Surrogate-model predictions for real and hypothetical materials.

At the ML-r²SCAN level, Lu5Al2Zn2Cu16Ir (space group P-4m2) shows an imaginary dielectric function ε2 (interband only) at 1 eV of 46. At the ML-r²SCAN level, intermetallic Ag2Fe5Ga (space group Cmcm) shows an imaginary dielectric function ε2 (interband only) at 1 eV of 36. At the ML-r²SCAN level, intermetallic Sc2Ta12Cr3Cu (space group P4/mmm) shows an imaginary dielectric function ε2 (interband only) at 1 eV of 46. According to ML-r²SCAN, Ni5PdP2 (nickel palladium phosphide) (space group Immm) has an imaginary dielectric function ε2 (interband only) at 1 eV of 38. At the ML-r²SCAN level, LaRu2Si (space group Cmcm) shows an imaginary dielectric function ε2 (interband only) at 1 eV of 33. According to ML-r²SCAN, Mg4Al4Ga2Ag3 (space group Pmm2) has an imaginary dielectric function ε2 (interband only) at 1 eV of 42. According to ML-r²SCAN, La8Zn6As8Ir4Pt3 (space group C2/m) has an imaginary dielectric function ε2 (interband only) at 1 eV of 18. According to ML-r²SCAN, intermetallic Li2AgHgPd4 (space group Amm2) has an imaginary dielectric function ε2 (interband only) at 1 eV of 24. According to ML-r²SCAN, Y2Sc3Zn4Ru4Rh2 (space group P21/m) has an imaginary dielectric function ε2 (interband only) at 1 eV of 43. At the ML-r²SCAN level, SrRhAl5 (space group P4/mmm) shows an imaginary dielectric function ε2 (interband only) at 1 eV of 28. At the ML-r²SCAN level, Rh2SiAs (space group Pmn21) shows an imaginary dielectric function ε2 (interband only) at 1 eV of 8. At the ML-r²SCAN level, intermetallic Hf2PdAg3 (space group P6/mmm) shows an imaginary dielectric function ε2 (interband only) at 1 eV of 31. According to ML-r²SCAN, intermetallic ZrAu7Ru2 (space group I4/mmm) has an imaginary dielectric function ε2 (interband only) at 1 eV of 43. According to ML-r²SCAN, Zr5Hg2Bi (space group I4/mcm) has an imaginary dielectric function ε2 (interband only) at 1 eV of 36. At the ML-r²SCAN level, intermetallic AgGa8Cu6 (space group P-3) shows an imaginary dielectric function ε2 (interband only) at 1 eV of 57. At the ML-r²SCAN level, ZrAu4Zn3 (space group R-3m) shows an imaginary dielectric function ε2 (interband only) at 1 eV of 41.